Surrogate-model predictions

monoclinic HfO2 (P21/c), Ba on Hf's site next to a vacancy of Hf / surrogate DFT-HSE06 (remark: shallow levels aren't counted) / (4-/6-) thermodynamic transition level above the valence band edge 3.08 eV